ML estimates for known or invented materials (not simulated directly).

We ran ML-DFT-r2SCAN on ordered Mg0.2Cd0.8S (space group I-4) and found that its electronic permittivity by r2SCAN is 5.1.
When Sr5Sc2SnTe2Se7 (space group R3) is calculated with ML-DFT-r2SCAN, the electronic permittivity is 7.1.
We ran ML-DFT-HSE06 on Ba9Se2S4O27 (space group P-1) and found that its electronic permittivity is 2.8.
When V2Zn(CO3)4 (space group P21/c) is calculated with ML-DFT-r2SCAN, the electronic permittivity is 3.6.
We ran ML-DFT-r2SCAN on CsMg2Br5 (space group P4/nbm) and found that its electronic permittivity is 2.9.
We ran ML-DFT-r2SCAN on Cu2MgGeTe4 (space group I-4) and found that its electronic permittivity is 14.
When Y2PdS5 (space group Pnma) is calculated with ML-DFT-HSE06, the electronic permittivity is 10.
We ran ML-HSE06, on the structure from r2SCAN+U on BaHo2CaO5 (space group Immm) and found that its electronic permittivity is 3.7.